Compound	Symmetry	Case	Functional	Result
RbAu3Al4	P4/mmm	(102) slab	ML-r²SCAN	E_vac − E_F 3.56 eV
CaMg2NiGe3	C2/m	-	ML-r²SCAN	heat of formation -0.40 eV atom⁻¹